Formula & Symmetry & System & Theory & Remark & Formation energy with Fermi level in mid gap [eV] \\
\hline
RbScTe2 & P3, trigonal & V_Te, in the growth limit that most favours this defect & ML-r²SCAN+rVV10 with HSE06 band edges & further charges may be stable & 0.85 \\
Cd7GaP16 & P1, triclinic & V_P, in the growth limit that most favours this defect & ML-r²SCAN with HSE06 band edges & further charges may be stable & 1.21 \\
Ba2BiInSe5 & Cmc21, orthorhombic & H_i, in the growth limit that most favours this defect & ML-r²SCAN+rVV10 with HSE06 band edges & further charges may be stable & 1.32 \\
SnZr$_{2}$O$_{6}$ & P4$_{2}$/mnm & Ho-for-Sn substitution, in the growth regime where the defect forms most readily & ML-r²SCAN with HSE06 band edges & further charges may be stable & 0.70 \\
YRhO3 & Pnma, orthorhombic & V_O, in the growth limit that most favours this defect & ML-r²SCAN with HSE06 band edges & further charges may be stable & 2.02 \\
molybdenum(IV) telluride & P-6m2, hexagonal & Ba_Te, in the growth limit that most favours this defect & ML-r²SCAN+rVV10 with HSE06 band edges & further charges may be stable & 3.64 \\
Al2SiO5 & Pnnm, orthorhombic & Cl_O, in the growth limit that most favours this defect & ML-r²SCAN with HSE06 band edges & further charges may be stable & 1.40 \\
MgZn3S4 & P-43m & interstitial Zn, in the growth that favours it most & ML-r²SCAN with HSE06 band edges & further charges may be stable & 1.78 \\